Estimates, from a fitted model

Columns: ML-estimated electron affinity [eV]; ML-estimated formation energy [eV/at.]
Sc2In3Br15, 4.28 -1.42
PtH16C6N10O6, 3.49 -0.36
CaHg9Te7Se3, 4.47 -0.34
Zr3H18C5N3Cl15, 3.45 -0.88
C6Br6, 2.94 0.10
AgSn4Sb5Te10Se2, 4.28 -0.22
CoZnSiP3, 4.50 -0.41